At the ML-r2SCAN+rVV10 level, monoclinic La₆SbP₂Se₃ [No. 12] shows an absorption of a small sphere in water (700 to 1350 nm) of 20 μm²/μm³.

At the ML-DFT-r2SCAN level, PtCo4Ge [P4/mmm] shows an absorption of a small sphere in water (700 to 1350 nm) of 4.1 μm²/μm³.

According to ML-r2SCAN+rVV10, monoclinic Ba₆PdAs [No. 12] has an absorption of a small sphere in water (700 to 1350 nm) of 13 μm²/μm³.

At the ML-DFT-r2SCAN level, orthorhombic Zr₂Pd₅B₄ [No. 55] shows an absorption of a small sphere in water (700 to 1350 nm) of 5.0 μm²/μm³.

At the ML-DFT-r2SCAN level, Sr2Co3Ag2P2Rh5 [Cmcm] shows an absorption of a small sphere in water (700 to 1350 nm) of 4.9 μm²/μm³.

According to ML-DFT-r2SCAN, monoclinic Pd₄Ni₂Mn₃ [No. 12] has an absorption of a small sphere in water (700 to 1350 nm) of 4.4 μm²/μm³.

According to ML-DFT-r2SCAN, hexagonal La₃Rh₂Pb₄ [No. 174] has an absorption of a small sphere in water (700 to 1350 nm) of 5.3 μm²/μm³.

At the ML-DFT-r2SCAN level, tetragonal ZrCr₂AuC [No. 123] shows an absorption of a small sphere in water (700 to 1350 nm) of 4.8 μm²/μm³.